{"formula": "KCd6ScTe8", "sg": "P-3m1", "case": "(01-12) surface", "xc": "an ML model of the study of adsorption in HSE06+D4 (starting from r2SCAN+rVV10's structures)", "HSE06+D4 adsorption energy of sulfur [eV]": -0.01}
{"formula": "triclinic Na2ThBi2Te12Pb6", "sg": "#1", "xc": "ML-r2SCAN+rVV10", "effective mass (holes) [m_e]": 0.49}
{"formula": "amorphous Al0.7Dy0.3O1.5 on 4H-SiC", "xc": "ML-r2SCAN with hybrid band edges", "remark": "a learned potential made the glass; this method failed a lab check; 4f levels left out", "electron tunneling barrier [eV]": 0.83}
{"formula": "hexagonal CaIn2", "sg": "#194", "xc": "ML-r2SCAN+rVV10", "estimated bandgap energy [eV]": 0.00}
{"formula": "orthorhombic Zr3AsC(131)", "sg": "#63", "xc": "ML-r²SCAN", "E_vac − E_F [eV]": 3.52}
{"formula": "tetragonal Mg6TiBeSe9", "sg": "#130", "xc": "ML-r2SCAN+rVV10", "estimated bandgap energy [eV]": 0.88}
{"formula": "TlBa2VO6", "sg": "Fm-3m", "case": "(311) surface", "xc": "ML-r²SCAN", "γ_surf [J m⁻²]": 0.73}
{"formula": "Ba9Sr9AlGaGe2Bi2", "sg": "Pmmm", "xc": "ML-r²SCAN", "estimated bandgap energy [eV]": 0.00}
{"formula": "W3TeS5", "sg": "Cm", "case": "(10-1) surface, from the bulk band edges", "xc": "ML-r2SCAN+rVV10", "E_vac − E_VBM [eV]": 5.09}
{"formula": "YCu5(0001) [P6/mmm] deposited on InSbS3(001) [Pnma]", "xc": "ML-r2SCAN+rVV10 with HSE06 band edges", "remark": "this method failed a lab check", "Schottky barrier Φ_n [eV]": 0.30}
{"formula": "a-Fe53Co36Zr11 (at.%)", "xc": "ML-r²SCAN", "remark": "a learned potential made the glass; the modulus is about 15% above a fully relaxed glass's", "Young's modulus of elasticity [GPa]": 142}
{"formula": "ZrO2–crystalline Cu interface", "xc": "ML-r²SCAN", "remark": "a learned potential made the glass; this method failed a lab check", "effective work function (EWF) [eV]": 4.18}